Learned estimates of DFT results for real and hypothetical materials (not calculations):

Q: What does ML-r²SCAN+rVV10 with HSE06 band edges give for NiTe2(0001) [P-3m1]/Mg3Sb2(10-11) [P-3m1] (remark: this method failed a lab check)?
A: The Schottky barrier to the conduction band is 0.58 eV.

Q: What does ML-r²SCAN+rVV10 with HSE06 band edges give for Ti(0001) [P63/mmc]/As2S3(010) [P21/c] (remark: this method failed a lab check)?
A: The Schottky barrier to the conduction band is 1.58 eV.

Q: What does ML-r²SCAN+rVV10 with HSE06 band edges give for Zn(0001) [P63/mmc]/InAs(111)A [F-43m] (remark: this method failed a lab check)?
A: The Schottky barrier to the conduction band is -0.15 eV.

Task: estimate the ML-r²SCAN+rVV10 with HSE06 band edges result for Pnnm Pd2B(101) on Pnma BaBr2(100) (remark: this method failed a lab check).
Answer: Schottky barrier to the conduction band 2.36 eV

Task: estimate the ML-r²SCAN+rVV10 with HSE06 band edges result for TaN(10-11) [P-6m2]/GeS(100) [Pnma] (remark: this method failed a lab check).
Answer: Schottky barrier to the conduction band 0.35 eV

Q: What does ML-r²SCAN+rVV10 with HSE06 band edges give for WC(10-10) [P-6m2]/BaCu4S3(011) [Cmcm] (remark: this method failed a lab check)?
A: The Schottky barrier to the conduction band is 0.33 eV.

Q: What does ML-r²SCAN+rVV10 with HSE06 band edges give for SrPd2(110) [Fd-3m]/CdS(100) [F-43m] (remark: this method failed a lab check)?
A: The Schottky barrier to the conduction band is 0.18 eV.

Q: What does ML-r²SCAN+rVV10 with HSE06 band edges give for HfTe3(001) [P21/m]/Ga2Te5(121) [I4/m] (remark: this method failed a lab check)?
A: The Schottky barrier to the conduction band is 1.02 eV.

Task: estimate the ML-r²SCAN+rVV10 with HSE06 band edges result for Pm-3n Nb3Sn(100) on Fm-3m GeTe(100) (remark: this method failed a lab check).
Answer: Schottky barrier to the conduction band 0.43 eV

Q: What does ML-r²SCAN+rVV10 with HSE06 band edges give for V3Si(100) [Pm-3n]/KErS2(0001) [R-3m] (remark: this method failed a lab check; 4f levels left out)?
A: The Schottky barrier to the conduction band is 2.31 eV.

Q: What does ML-r²SCAN+rVV10 with HSE06 band edges give for PtSn(10-11) [P63/mmc]/Bi2OS2(001) [P4/nmm] (remark: this method failed a lab check)?
A: The Schottky barrier to the conduction band is -0.24 eV.

Q: What does ML-r²SCAN+rVV10 with HSE06 band edges give for LaPt2(111) [Fd-3m]/Ca2Si(001) [Pnma] (remark: this method failed a lab check)?
A: The Schottky barrier to the conduction band is 0.59 eV.